Rough figures, taken from calculations and perturbed at random

compound & case & theory & remark & transition level above valence band (+1/-1) [eV] \\
\hline
monoclinic HfO$_2$ & Nb incorporated on the Hf sublattice adjacent to a native O interstitial & approximate hybrid DFT (HSE06) & Nb_Hf–O_i(+1) is lower with its parts further apart & 1.67 \\